crystal	method	interface energy E_int [J m-2]
YAu/ZnS(001)	ML-DFT (r2SCAN)	-1.3